Output of a DFT surrogate.

With ML-r2SCAN+rVV10, we obtain for hexagonal Ir₄Li₅H(10-11) surface (P6₃/mmc) a surface energy σ of 1.7 J m⁻². Calculations on orthorhombic BiMg₄SbN(131) surface (Cmcm) with ML-r2SCAN meta-GGA yield a surface energy σ of 0.6 J m⁻². With ML-r2SCAN+rVV10, we obtain for triclinic PbAu₂O₅(010) surface (P-1) a surface energy σ of 0.7 J m⁻². With ML-r2SCAN+rVV10, we obtain for orthorhombic TiK₄Se₄(112) surface (Pnma) a surface energy σ of 0.3 J m⁻².